Estimates, from a fitted model

# ML-estimated fundamental gap [eV]; ML-estimated rigidity [GPa]; ML-estimated thermal conductivity [W/mK]; ML-estimated hardness [gigapascals]; ML-estimated bulk modulus [GPa]
Bi2O7Sn2Zr is 2.4 43.3 1.65 5.3 90
Cs1.95K0.05Se3 is 1.5 8.1 0.51 0.90 15
CeGa5BrO11 is 3.0 51 3.07 8.7 120
Ba0.11Cu2Si0.89HgS4 is 1.9 28.3 0.83 2.67 78
Li2SiPbS4 is 2.6 21.4 1.32 1.93 46
LaNdSe3 is 1.5 30.7 1.15 2.35 68
La4S3O4 is 2.8 38.7 3.25 4.81 90
CaMg1.6Co0.4N2 is 1.8 56 4.33 7.5 100
AgCoSBr (#55) is 1.6 13.3 1.05 1.28 35
BeCdSe2 is 2.9 27.6 3.20 2.15 70
Ba3YPO6.97Se0.03 is 4.7 38.6 1.33 5.3 90
CdNd0.1Y1.9Se4 is 1.9 19.8 1.98 2.27 61
Cu2.06Zn6Sn4.94S16 is 1.6 25.1 1.87 2.72 53
ClIO is 2.3 8.9 1.23 1.51 15
Ru0.9Ir0.1O2 is 0.56 101 25.7 17.5 280
LaFe0.85Ru0.15O3 is 1.6 70 3.96 7.8 160
BiCl0.29F0.71O is 3.5 31.9 0.98 1.72 72
LiSmGeO4 is 5.5 56 3.15 6.7 120
MgCu2GeSe4 is 1.6 23.4 2.13 2.78 64
HfSiTe4 is 0.79 18.4 1.08 2.23 28
Na2AuAsS4 is 2.0 9.9 0.80 1.14 26
Ca7Mn4O12 is 2.6 73 4.25 7.1 120
Cu1.728Ca0.192O0.78N0.3 is 1.6 27.6 1.54 3.27 110
CsPbI2.8Br0.2 is 1.8 6.8 0.228 0.432 12
CdTeH2O4 is 4.0 17.7 1.28 2.51 38
K3InSe3 is 2.6 8.3 0.93 0.77 18
FeZnMo2.7W0.3O8 is 1.2 64 4.00 8.1 160
SnZr0.22Ti0.78Se3 is 0.69 18.9 0.78 1.33 32
Zn0.8Co0.2O2 is 2.7 32.4 3.28 5.2 100
In0.5P0.85Al0.5As0.15 is 2.2 39.0 9.2 5.8 76
In0.06Ga0.94N is 3.0 109 42.9 15.0 190
PrFeS3 (Pnma) is 0.66 36.7 1.52 3.08 78